| formula | functional | remark | estimated Eg (with band tails) [eV] |
|---|---|---|---|
| Al–Si–La–O glass (30.8 at.% Al, 5.1 at.% Si, 3.1 at.% La and 61 at.% O) | ML-r2SCAN | a learned potential made the glass | 4.19 |